Estimates, from a fitted model

# ML-estimated mean atomic volume [Å³/atom]; ML-estimated linear thermal expansion coefficient [10⁻⁶/K]; ML-estimated shear modulus μ [GPa]; ML-estimated incompressibility [GPa]; ML-estimated formation energy [eV atom⁻¹]
Tl<sub>3</sub>SbSe<sub>3</sub> 30 22.4 6.4 19 -0.35
V<sub>2</sub>C<sub>2</sub>F<sub>3</sub> 11.3 13.9 43.7 73 -1.75
CsCu<sub>3</sub>Cl<sub>7</sub> (C2/c) 25 27.0 8.3 17 -1.07
WI<sub>5</sub>C<sub>6</sub>F<sub>3</sub>O<sub>3</sub> 23 23.9 5.8 10 -0.67
SiBH<sub>3</sub>CAsCl<sub>5</sub> (P2<sub>1</sub>/m) 19.9 28.2 5.1 10 -0.75
Mo<sub>6</sub>Se<sub>8</sub>K (R-3) 22 19.1 21.7 43 -0.69
Mn<sub>2</sub>AgRhO<sub>6</sub> 10.9 7.7 52 150 -1.37
Sr<sub>2</sub>Sc<sub>4</sub>Zn<sub>2</sub>Si<sub>2</sub>Ge<sub>3</sub> 21 12.7 53 73 -0.73